Machine-learning estimates, not calculations

{"formula": "Fm-3m Rh(111) on Fm-3m KBr(100)", "xc": "ML-estimated r2SCAN+rVV10", "remark": "this method failed a lab check: work of separation", "work of separation [J/m²]": 0.53}
{"formula": "orthorhombic Zr3AlN(010) covered by α2-Ti3Al(10-10)", "xc": "ML-estimated r2SCAN+rVV10", "work of separation [J/m²]": 4.22}
{"formula": "rhombohedral AgScO2(0001) covered by orthorhombic Pd3B(010)", "xc": "ML-estimated r2SCAN+rVV10", "remark": "this method failed a lab check: work of separation", "work of separation [J/m²]": 2.46}
{"formula": "rhombohedral PdCoO2(0001) covered by hexagonal Ta5N6(10-10)", "xc": "ML-estimated r2SCAN+rVV10", "work of separation [J/m²]": 4.88}
{"formula": "tetragonal Ga2AsP(112) [zincblende (110)] covered by tetragonal BaO2(001)", "xc": "ML-estimated r2SCAN+rVV10", "work of separation [J/m²]": 0.45}
{"formula": "hexagonal Ti2InN(0001) covered by C15 HfMo2(110)", "xc": "ML-estimated r2SCAN+rVV10", "work of separation [J/m²]": 4.35}
{"formula": "tetragonal Si3Ge(112) [diamond structure (110)] covered by tetragonal TiGa3(112)", "xc": "ML-estimated r2SCAN+rVV10", "remark": "this method failed a lab check: work of separation", "work of separation [J/m²]": 2.31}
{"formula": "Pm-3m HfRu(111) on Fd-3m LaRu2(111)", "xc": "ML-estimated r2SCAN+rVV10", "work of separation [J/m²]": 3.7}
{"formula": "cubic PtSn2(110) covered by antiperovskite Ti3AlN(110)", "xc": "ML-estimated r2SCAN+rVV10", "work of separation [J/m²]": 2.95}
{"formula": "P-4m2 InGaSb2(112) [zincblende (110)] on F-43m CdTe(110)", "xc": "ML-estimated r2SCAN+rVV10", "work of separation [J/m²]": 0.89}
{"formula": "hexagonal InGaO3(11-20) covered by orthorhombic FeSe2(101)", "xc": "ML-estimated r2SCAN+rVV10", "work of separation [J/m²]": 0.86}
{"formula": "body-centered tetragonal In(101) covered by orthorhombic CaAg(001)", "xc": "ML-estimated r2SCAN+rVV10", "work of separation [J/m²]": 1.56}
{"formula": "cubic Ir(111) covered by L12 ScRh3(111)", "xc": "ML-estimated r2SCAN+rVV10", "work of separation [J/m²]": 5.33}
{"formula": "P4/mmm CoPt(001) on Fm-3m TbTe(100)", "xc": "ML-estimated r2SCAN+rVV10", "work of separation [J/m²]": 2.73}
{"formula": "rhombohedral AlF3(10-14) covered by cubic Ca3SnO(110)", "xc": "ML-estimated r2SCAN+rVV10", "work of separation [J/m²]": 1.08}
{"formula": "monoclinic Bi2In4S9(001) covered by tetragonal MnIr(110)", "xc": "ML-estimated r2SCAN+rVV10", "remark": "this method failed a lab check: work of separation", "work of separation [J/m²]": 2.27}
{"formula": "WC-type ZrTe(10-10) covered by tetragonal TiAl(001)", "xc": "ML-estimated r2SCAN+rVV10", "work of separation [J/m²]": 2.99}
{"formula": "I4/mmm In(001) on I4/mcm Ir3Si(001)", "xc": "ML-estimated r2SCAN+rVV10", "work of separation [J/m²]": 3.31}
{"formula": "P63/mmc LaSeF(10-14) on P21/c NdSe2(100)", "xc": "ML-estimated r2SCAN+rVV10", "work of separation [J/m²]": 0.86}
{"formula": "cubic SrF2(110) covered by tetragonal BiOCl(001)", "xc": "ML-estimated r2SCAN+rVV10", "work of separation [J/m²]": 0.36}
{"formula": "tetragonal Zr3Te(101) covered by rhombohedral Ni3Se2(01-12)", "xc": "ML-estimated r2SCAN+rVV10", "work of separation [J/m²]": 3.04}
{"formula": "Ni(001) on SrMoO3(110) (cubic perovskite structure)", "xc": "ML-estimated r2SCAN+rVV10", "remark": "this method has passed no lab check, and failed one on pairs that react", "work of separation [J/m²]": 2.27}
{"formula": "orthorhombic YF3(010) covered by pyrochlore La2Zr2O7(110)", "xc": "ML-estimated r2SCAN+rVV10", "work of separation [J/m²]": 0.8}
{"formula": "P63/mmc MoTe2(0001) on Pbam PbZrO3(011)", "xc": "ML-estimated r2SCAN+rVV10", "work of separation [J/m²]": 0.31}